Machine-learning estimates, not calculations

Q: What does ML-predicted r²SCAN+rVV10 give for the lead (111)–lanthanum gallate (100) interface (remark: this method failed a lab check: a work of adhesion's change between two substrates)?
A: The interfacial cleavage energy is 0.59 J/m².

Q: What does ML-predicted r²SCAN+rVV10 give for a film of ZrRu (110) on tetraindium tritelluride (010) (remark: this method failed a lab check: work of separation)?
A: The work of separation (WoS) is 1.24 J/m².